Estimates for ideal, clean interfaces

compound	theory	work of separation [J/m²]
Ti₄O₅(100)/CoGa(110)	ML-predicted r2SCAN+rVV10	2.7
LiPd(0001)/SrMg(111)	ML-predicted r2SCAN+rVV10	2.66